ML estimates for possibly hypothetical materials

At the ML-r²SCAN+D3 level, amorphous Ga0.11Ge0.08Se0.81 (remark: a learned potential made the glass) shows a formation energy of -0.15 eV/atom.
According to ML-r²SCAN+rVV10 with HSE06 band edges, the ML SnO/Sc (0001) interface (remark: this method failed a lab check) has an electron barrier of 1.61 eV.
At the ML-r²SCAN+rVV10 with HSE06 band edges level, the ML BiOBr/Ti2CCl2 interface (remark: this method failed a lab check) shows an electron barrier of -0.09 eV.
According to ML-hybrid DFT (HSE06), Nd replacing Zn in orthorhombic Zn3Fe2GeS8 (space group Aem2) (remark: further charges may be stable; 4f levels left out) has a transition level above valence band (+1/0) of 1.80 eV.
At the ML-RPBE level, the (101) surface of tetragonal Pt3Al (space group P4/mbm) shows an adsorption energy of CO by RPBE of -1.64 eV.
According to ML-r²SCAN with HSE06 band edges, SrSi/AlGaAs2 (110) (remark: this method failed a lab check) has an electron barrier of 0.76 eV.
At the ML-DFT (r2SCAN) level, amorphous AlMgOxNy (Al:Mg = 88:12, O:N = 27:73) (remark: a learned potential made the glass) shows a static dielectric constant of 10.0.
At the ML-DFT (r2SCAN) level, the (01-11) surface of Hf2N2S (space group P-3m1) shows a surface energy of 1.09 J/m2.
According to ML-r²SCAN+rVV10, the (11-2) surface of monoclinic PbHfCl6 (space group C2/c) has a surface energy of 0.20 J/m2.
According to ML-DFT (r2SCAN), trigonal SrTh3Zr16B8 (space group P3m1) has a predicted band gap of 0.00 eV.
According to ML-DFT (r2SCAN), cubic Mg2Ti3Se8 (space group P213) has an electronic permittivity of 11.7.
At the ML-r²SCANh level, orthorhombic Hf2Zr3ScN6 (space group Fmmm) shows a predicted band gap of 0.00 eV.
At the ML-DFT (r2SCAN) level, rhombohedral RhB3C4Te4 (space group R3) shows a bulk modulus of 56 GPa.
According to ML-r²SCAN+rVV10 with HSE06 band edges, a LiI (100) [Fm-3m]/SnO (001) [P4/nmm] heterostructure has a valence offset (film less substrate) of -1.92 eV.
According to ML-r²SCAN with HSE06 band edges, O replacing F in monoclinic Rb2KYF6 (remark: further charges may be stable) has a transition level above valence band (0/-1) of 4.61 eV.
At the ML-DFT (r2SCAN) level, hexagonal ZrCr6S4 (space group P-6m2) shows an energy of formation of -0.65 eV/atom.